Formula, Method, Remark, Electron barrier from the first layer into the second [eV]
interface of β-(InxGa1−x)2O3 (x = 0.125) with β-(AlxGa1−x)2O3 (x = 0.375) on a (−201) β-Al0.75In0.5Ga0.75O3 substrate, an ML model of a dielectric-dependent hybrid with spin–orbit coupling, this method failed a lab check, 0.5
BiGaO3/Ca0.5Pb0.5Sn0.5Ti0.5O3 on GdScO3(001), an ML model of a dielectric-dependent hybrid with spin–orbit coupling, this method failed a lab check, 0.5